Estimates for ideal, clean interfaces

We ran ML-estimated r²SCAN+rVV10 on Pb(111) on a FeSi-type RhSi(001) substrate (remark: this method has passed no lab check, and failed one on pairs that react) and found that its interfacial work of separation is 1.45 J/m².
When trigonal HfS2(0001) grown on antifluorite Be2C(111) is calculated with ML-estimated r²SCAN+rVV10, the interfacial work of separation is 0.57 J/m².
When Pb(001) on YF3(010) (β-YF3 structure) is calculated with ML-estimated r²SCAN+rVV10 (remark: this method failed a lab check: a work of adhesion's change between two substrates), the interfacial work of separation is 0.27 J/m².
When fcc Th(111) grown on orthorhombic V3B4(110) is calculated with ML-estimated r²SCAN+rVV10, the interfacial work of separation is 3.67 J/m².
When hexagonal Ta5N6(0001) grown on cubic TbHg(110) is calculated with ML-estimated r²SCAN+rVV10, the interfacial work of separation is 2.71 J/m².
When cubic MgAg(100) grown on cubic PtSn2(111) is calculated with ML-estimated r²SCAN+rVV10, the interfacial work of separation is 1.47 J/m².
When oP10-CrB4(101) grown on pyrochlore La2Sn2O7(100) is calculated with ML-estimated r²SCAN+rVV10 (remark: this method failed a lab check: work of separation), the interfacial work of separation is 1.68 J/m².
When orthorhombic CaBr2(100) grown on orthorhombic BiF3(100) is calculated with ML-estimated r²SCAN+rVV10, the interfacial work of separation is 0.78 J/m².
When P-62m TaN(10-10) on Fm-3m Co(111) is calculated with ML-estimated r²SCAN+rVV10, the interfacial work of separation is 3.85 J/m².
When monoclinic MgGeO3(110) grown on rock-salt NaI(100) is calculated with ML-estimated r²SCAN+rVV10, the interfacial work of separation is 0.37 J/m².
We ran ML-estimated r²SCAN+rVV10 on B2 ErMg(110) grown on orthorhombic LiB3O5(100) (remark: this method failed a lab check: work of separation) and found that its interfacial work of separation is 1.49 J/m².
We ran ML-estimated r²SCAN+rVV10 on cubic YZn(100) grown on trigonal MgI2(01-11) (remark: this method failed a lab check: work of separation) and found that its interfacial work of separation is 0.92 J/m².
We ran ML-estimated r²SCAN+rVV10 on C2/c SrAl4O7(001) on P-4m2 CdZnTe2(100) [zincblende (110)] and found that its interfacial work of separation is 1.06 J/m².
We ran ML-estimated r²SCAN+rVV10 on hcp Lu(10-10) grown on orthorhombic TiSi(110) and found that its interfacial work of separation is 2.93 J/m².
When cubic TiN(100) grown on hexagonal InN(11-20) is calculated with ML-estimated r²SCAN+rVV10 (remark: this method failed a lab check: work of separation), the interfacial work of separation is 2.04 J/m².
We ran ML-estimated r²SCAN+rVV10 on hexagonal Mg(0001) grown on tetragonal TaO2(110) and found that its interfacial work of separation is 1.6 J/m².
When tetragonal Si3Ge(112) [diamond structure (110)] grown on rhombohedral BiAlO3(11-20) is calculated with ML-estimated r²SCAN+rVV10, the interfacial work of separation is 2.59 J/m².
We ran ML-estimated r²SCAN+rVV10 on tetragonal TiAl(110) grown on orthorhombic SrHfO3(010) (remark: this method failed a lab check: work of separation) and found that its interfacial work of separation is 1.85 J/m².
When orthorhombic Ca2Ge(001) grown on rhombohedral RbSmS2(11-20) is calculated with ML-estimated r²SCAN+rVV10, the interfacial work of separation is 0.99 J/m².
We ran ML-estimated r²SCAN+rVV10 on cubic Pd13Te3(111) grown on bcc Ta(111) and found that its interfacial work of separation is 5.41 J/m².
We ran ML-estimated r²SCAN+rVV10 on Cu(111) on an Al-ended aluminium diboride-type AlB2(0001) substrate (remark: this method has passed no lab check, and failed one on pairs that react) and found that its interfacial work of separation is 3.26 J/m².
We ran ML-estimated r²SCAN+rVV10 on cubic YB6(110) grown on CrB-type NiB(110) and found that its interfacial work of separation is 4.04 J/m².
We ran ML-estimated r²SCAN+rVV10 on monoclinic Ba2Bi2O5(10-1) grown on cubic GeTe(111) and found that its interfacial work of separation is 0.88 J/m².
We ran ML-estimated r²SCAN+rVV10 on Ir(001) on a scheelite-type PbWO4(101) substrate (remark: this method failed a lab check: a work of adhesion's change between two substrates) and found that its interfacial work of separation is 0.94 J/m².
We ran ML-estimated r²SCAN+rVV10 on hexagonal NbSe2(0001) grown on cubic LaPb3(111) and found that its interfacial work of separation is 1 J/m².
When monoclinic As2Se3(010) grown on tetragonal BaZrN2(001) is calculated with ML-estimated r²SCAN+rVV10, the interfacial work of separation is 0.59 J/m².
We ran ML-estimated r²SCAN+rVV10 on hexagonal Zn(0001) grown on bcc Na(100) and found that its interfacial work of separation is 0.84 J/m².
When fcc Pd(100) grown on orthorhombic Sr3Sn2O7(100) is calculated with ML-estimated r²SCAN+rVV10 (remark: this method failed a lab check: work of separation), the interfacial work of separation is 1.13 J/m².
When hexagonal Ti(10-10) grown on rhombohedral AlF3(10-14) is calculated with ML-estimated r²SCAN+rVV10 (remark: this method failed a lab check: work of separation), the interfacial work of separation is 1.56 J/m².
We ran ML-estimated r²SCAN+rVV10 on Ti(0001) on a TiAl-ended antiperovskite-type Ti3AlC(111) substrate (remark: this method has passed no lab check, and failed one on pairs that react) and found that its interfacial work of separation is 4.26 J/m².
We ran ML-estimated r²SCAN+rVV10 on hexagonal Cr2AlC(0001) grown on tetragonal Ca4Sb2O(001) (remark: this method failed a lab check: work of separation) and found that its interfacial work of separation is 1.69 J/m².
We ran ML-estimated r²SCAN+rVV10 on Pm-3m RuAl(100) on P42/mnm GeO2(100) (remark: this method failed a lab check: work of separation) and found that its interfacial work of separation is 2.95 J/m².